Task: estimate the ML-r2SCAN+rVV10 result for orthorhombic Ni3AgAs3 (Pmmn, orthorhombic).
Answer: mean imaginary part of the interband dielectric function from 800 to 2500 nm 42.0

Q: What does ML-r2SCAN give for tetragonal Y5Sc3Bi10Ru6Rh12 (P4/mmm, tetragonal)?
A: The mean imaginary part of the interband dielectric function from 800 to 2500 nm is 34.0.

Q: What does ML-r2SCAN give for monoclinic Rh2Ga5 (C2/c, monoclinic)?
A: The mean imaginary part of the interband dielectric function from 800 to 2500 nm is 30.4.

Task: estimate the ML-r2SCAN result for orthorhombic MgMnIr2 (Cmcm, orthorhombic).
Answer: mean imaginary part of the interband dielectric function from 800 to 2500 nm 39.9

Task: estimate the ML-r2SCAN result for hexagonal Nb3Zr2P3 (P63/mcm, hexagonal).
Answer: mean imaginary part of the interband dielectric function from 800 to 2500 nm 44.0

Task: estimate the ML-r2SCAN result for tetragonal FeSiAs (P4/nmm, tetragonal).
Answer: mean imaginary part of the interband dielectric function from 800 to 2500 nm 14.0

Q: What does ML-r2SCAN give for orthorhombic BaSr3Sm8Ag4 (C2221, orthorhombic)?
A: The mean imaginary part of the interband dielectric function from 800 to 2500 nm is 36.4.

Q: What does ML-r2SCAN give for tetragonal ScMg4Pt5 (P4/mmm, tetragonal)?
A: The mean imaginary part of the interband dielectric function from 800 to 2500 nm is 36.0.